These calculated values have been blurred a little, so none is exact.

For reference, the approximate HSE06+SOC electron barrier from the first layer into the second for the AlAs/ZnSe heterojunction, (110) orientation, at the in-plane lattice constant of GaAs (remark: this method failed a lab check: barrier for electrons) is about -0.28 eV.
Next is Sb diffusing interstitially in ordered zinc-blende GaInAs$_2$ (P$\bar{4}$m2, +1 charge state) (remark: The search reached its limit of time before it had tried every likely hop, so a lower path is likelier than usual), where approximate DFT (r2SCAN) puts the migration barrier (along [1 0 0]) at about 1.17 eV.
Modelling a complex of a Ca substitutional on Hf and an O vacancy in monoclinic hafnium oxide with approximate DFT (r2SCAN), one finds that the lowest energy found relative to the nearest pair (charge 0, 4.52 Å apart) is 0.8 eV.
Note that the approximate HSE06+SOC hole barrier from the first layer into the second for ZnTe/AlSb on GaSb(110) is about -0.35 eV.
When Hf on Y's site next to N on O's site in cubic Y2O3 (Ia-3) is treated with approximate hybrid DFT (HSE06), the binding energy (positive if they attract) (between neutral defects) is about 3.45 eV.
In approximate DFT (r2SCAN), the binding energy (positive if they attract) (Fe_Ga(-1) + Sn_Ga(+1) → Fe_Ga–Sn_Ga(0)) associated with a complex of a Fe substitutional on Ga and a Sn substitutional on Ga in beta-gallium oxide (C2/m) is 0.41 eV.
For the binding energy (positive if they attract) (Fermi level at the conduction band's bottom) of P on Si's site next to interstitial F in alpha-quartz SiO2 (P3221) (remark: the host may rearrange around P_Si–F_i(-2); F_i can rearrange into a lower defect), approximate hybrid DFT (HSE06) yields 0.56 eV.
If you need the transition level above valence band (+2/-1) for a complex of a N substitutional on O and a N substitutional on O in zinc oxide, approximate DFT (r2SCAN) gives 0.46 eV.
At the approximate DFT (r2SCAN) level, the migration barrier (within the (0 0 1) plane) for vacancy-assisted diffusion of substitutional Te on Si sites in 4H-silicon carbide (P6$_3$mc, +1 charge state, unpaired electrons: 1) is about 5.71 eV.
Result for the indium dopant occupying germanium site 2 in atomic plane 1, surrounded by 2 Ti, 2 Ge and 2 Si atoms, in sample 4 of the interface between Si$_{0.5}$Ge$_{0.5}$ and amorphous Ti$_{0.50}$(Si,Ge)0.50, approximate HSE06+SOC level, segregation energy from the bulk: -1.04 eV.
Going by approximate r2SCAN+rVV10 with HSE06 band edges, the electron barrier from the lower sheet into the upper for a BN/HfSeS van der Waals heterostructure should be about 3.97 eV.
For the hole barrier from the first layer into the second for the In$_{0.5}$Ga$_{0.5}$As$_{0.25}$P$_{0.75}$/GaAs$_{0.625}$P$_{0.375}$ heterojunction, (110) orientation, at the in-plane lattice constant of GaAs, the approximate HSE06+SOC value is about -0.22 eV.
The entry for AlAs0.5625P0.4375/Al0.375Ga0.625As on GaAs(110) records the approximate HSE06+SOC electron barrier from the first layer into the second as 0.3 eV.
In approximate hybrid DFT (HSE06), the binding energy (positive if they attract) (between neutral defects) associated with a complex of a F substitutional on O and a Si vacancy in sinoite (disilicon dinitride oxide) (remark: the host may rearrange around F_O–v_Si(0); the host may rearrange around F_O(0); v_Si can rearrange into a lower defect) is 5.40 eV.
The approximate hybrid DFT (HSE06) functional places the top of the highest hop in which the guest moves for vacancy-assisted diffusion of substitutional S on O sites in corundum alumina (R$\bar{3}$c, neutral) (remark: At the highest saddle the closed shell isn't the lowest electronic state) at 5.13 eV.
Modelling C diffusing interstitially in nickel with approximate DFT (r2SCAN), one finds that the migration barrier (in all three dimensions) is 1.76 eV.
Approximate hybrid DFT (HSE06) predicts the binding energy (positive if they attract) (between neutral defects) for F on O's site next to P on Si's site in α-quartz SiO2 (P3221) (remark: the host may rearrange around F_O(0)) to be 4.72 eV.
In this work, the binding energy (positive if they attract) (Mg_C(-1) + H_i(0) → Mg_C–H_i(-1)) for a complex of a substitutional Mg atom and a H interstitial in cubic diamond (carbon) at the approximate hybrid DFT (HSE06) level is 3.9 eV.
